Estimates, from a fitted model

Columns: ML-estimated Young modulus [GPa]; ML-estimated highest phonon frequency ω_max [cm^-1]; ML-estimated melting point [kelvins]
Ba0.92Ni4Sb2.4Sn9.6: 105 216 1041
Sn4Re4Pr3: 130 221 1827
PrFe4.57Ga7.43: 151 287 1276
Hf0.4Zr0.6C0.96: 414 573 3710
Al6GeSe11: 53 427 1355
NiIn2O4: 159 657 2030
Tm0.43Au0.57 (P6_3/mmc): 94 172 1676
Ni7Se6Cl2O18: 92 811 1224
SnHf4Ge3: 167 248 1938
Zr0.53Ta0.47C0.94: 489 661 3765
GdNi3.89Cu1.11: 174 310 1582
Tm5Au4: 87 167 1685
Zr2.7Ni2Sn0.3: 145 257 1611